Estimated by a model fitted to DFT

The tantalum-vacancy pair (Ta_Ga–V_As) in cubic GaAs was studied in surrogate HSE06 (remark: shallow levels aren't counted), where its (-/0) charge transition level below the CBM equals 0.34 eV.

The silver-oxygen pair (Ag_Zr–O_Zr) in monoclinic ZrO2 was studied in estimated HSE06 (remark: shallow levels aren't counted), where its (-/0) charge transition level below the CBM equals 3.69 eV.

The magnesium-hydrogen pair (Mg_Zr–H_i) in ZrHfO4 (space group Pc) (ordered alloy structure) was studied in estimated HSE06 (remark: shallow levels aren't counted), where its (3-/-) charge transition level below the CBM equals 1.14 eV.

Within ML-estimated HSE06, the titanium-nickel pair (Ti_Hf–Ni_i) in m-HfO2 (remark: shallow levels aren't counted) is found to have a (2-/-) charge transition level below the CBM of 0.51 eV.

Within ML-predicted HSE06, the cadmium-zinc pair (Cd_Ga–Zn_Ga) in wurtzite GaN (space group P6_3mc) (remark: shallow levels aren't counted) is found to have a (2-/-) charge transition level below the CBM of 1.97 eV.

Within surrogate HSE06, C on O's site next to interstitial Cr in bixbyite In2O3 (space group Ia-3) (remark: shallow levels aren't counted) is found to have a (0/2+) charge transition level below the CBM of 0.21 eV.

The chlorine-copper pair (Cl_O–Cu_i) in α-Al2O3 (space group R-3c) was studied in ML-predicted HSE06 (remark: shallow levels aren't counted), where its (2-/0) charge transition level below the CBM equals 0.11 eV.

Within ML-estimated HSE06, the germanium-nitrogen pair (Ge_Zn–N_i) in zinc-blende ZnSe (remark: shallow levels aren't counted) is found to have a (-/+) charge transition level below the CBM of 0.52 eV.

Within estimated HSE06, interstitial C next to interstitial vanadium (V, which isn't a vacancy) in diamond cubic Si (space group Fd-3m) (remark: shallow levels aren't counted) is found to have a (0/+) charge transition level below the CBM of 0.37 eV.

N on C's site next to Pt on C's site in C (space group Fd-3m) was studied in ML-estimated HSE06 (remark: shallow levels aren't counted), where its (0/+) charge transition level below the CBM equals 3.48 eV.

Within ML-predicted HSE06, the carbon-lutetium pair (C_Si–Lu_Si) in beta-Si3N4 (remark: shallow levels aren't counted) is found to have a (2-/-) charge transition level below the CBM of 1.32 eV.

Within ML-estimated HSE06, Nb on Zn's site next to Ti on Zn's site in wurtzite ZnO (space group P63mc) (remark: shallow levels aren't counted) is found to have a (3+/4+) charge transition level below the CBM of 1.34 eV.

The chlorine-scandium pair (Cl_C–Sc_Si) in 4H-SiC (space group P6_3mc) was studied in ML-HSE06 (remark: shallow levels aren't counted), where its (0/+) charge transition level below the CBM equals 0.54 eV.